ML-r2SCAN predicts that the V-Rh-Fe compound V4RhFe2 [No. 140] has an enthalpy of formation of -0.1 eV per atom.
ML-HSE06 gives Sr3Nb4PdO14 [P31m] a hole mass of 5 mₑ.
an ML model of the study of adsorption in HSE06 (starting from r2SCAN's structures) gives Ti2CN (100) [No. 141] a ΔE_H* (HSE06) of 0.0 eV.
ML-r2SCAN+rVV10 predicts that hafnium gallium nitride (Hf3GaN) [No. 63] has a bulk elastic modulus of 174 GPa.